Output of a DFT surrogate for possibly hypothetical materials (not simulated directly):

formula  space group  functional  bulk modulus [GPa]
Na2ScHfN3  P21/m  ML-r²SCAN  98
Sn₂NiCo  P4/mmm  ML-r²SCAN  121
TaNbW₂B₄  Pmm2  ML-r²SCAN  325
CdI₂  I4₁/acd  ML-r2SCAN+rVV10  13.8
LiScZn₈Ag₂Rh  I4̄m2  ML-r²SCAN  101
Mn₃VBi₈  R3̄m  ML-r2SCAN+rVV10  41.4
BaSr₂Pt  Cmcm  ML-r2SCAN+rVV10  19.2
AlV2Te4  P-3  ML-r²SCAN  45.9